| formula | symmetry | system | functional | γ_surf [J/m2] |
|---|---|---|---|---|
| rhombohedral NiTi3Te6(3-1-24) surface | R-3, rhombohedral | - | ML-r2SCAN meta-GGA | 0.3 |
| CaIrGe | P4/nmm | (102) surface | ML-r2SCAN meta-GGA | 1.2 |
| monoclinic ordered Mg0.5Zn0.5Cl2(010) surface | P2_1/c, monoclinic | - | ML-r2SCAN meta-GGA | 0.2 |
| Hf4VC3Cu2 | P-3m1 | (10-11) surface | ML-DFT (PBEsol) | 2.1 |
| rhombohedral Ta7AcV6C14(0001) surface | R-3, rhombohedral | - | ML-r2SCAN meta-GGA | 1.5 |
| Lu3Sc3Si8 | Immm | (103) surface | ML-r2SCAN meta-GGA | 1.2 |
| La3IrZn3 | C2/m | (510) surface | ML-r2SCAN meta-GGA | 0.9 |
| monoclinic Nb3CO(010) surface | C2/m, monoclinic | - | ML-r2SCAN meta-GGA | 2.2 |
| orthorhombic MgSn2(151) surface | Cmcm, orthorhombic | - | ML-r2SCAN meta-GGA | 0.5 |
| monoclinic Ce11Hf11C15N15(100) surface | P2, monoclinic | - | ML-DFT (PBEsol) | 1.4 |
| Fe3Ni24Ge5 | Pm-3m | (111) surface | ML-r2SCAN meta-GGA | 2.0 |
| trigonal Ta4SiN(01-11) surface | P-3m1, trigonal | - | ML-r2SCAN meta-GGA | 2.1 |